Estimates, from a fitted model

For each compound: ML-estimated fundamental gap [eV]; ML-estimated melting point [K]
ClCrS13Tb8, 1.74 1770
CaS0.85O0.15, 4.39 2416
K0.2Na0.8BO2, 5.47 1216
Cs0.83Rb0.17SnI3, 1.32 690
FeIn2Ce4S10, 1.69 1612
Ti2NaCu3O6, 2.29 1430
Er0.9Sc0.1FeO3, 2.04 1969
Pb0.07Cd0.93F2, 6.60 1268
PrGeBO5, 5.44 1686
RbGePO5, 5.68 1314
CdAl4As4S, 2.22 1696
Cs3Sb1.8Bi0.2Cl9, 2.87 888
ordered K0.5Li1.5SO3, 6.51 895
Ca9.5La6Fe0.5Ge16O51, 3.66 1663
PtFe3Rb3S8, 1.02 1102
InTlAs2S6, 2.07 778
Cr3As2O9, 2.75 1646
Cl2Fe2S4Sr3 (I4/mmm), 1.40 1384
Cd2In3Ag3S8, 1.91 1206
Er0.9Sm2.1CrS6 (Pnnm), 1.25 1780
Al1.12Ga0.88O3, 6.47 1994
Al0.01Ga0.99Sb, 0.72 961
AgCs2PS4, 2.77 914
CrAl2NdO6, 3.52 2272
Sc2CBrN2, 2.67 1483
RuLiO2, 0.31 1481
Br6I2K4Re, 1.87 686
Ba2In0.5Ga0.5SbSe5, 1.89 1177
InSI (indium sulfoiodide), 2.64 939
BaZrS1.1Se1.9, 1.43 1692
Tb1.995Ca0.005Se3, 1.81 1942
Cs2Si3NiS8, 2.49 1145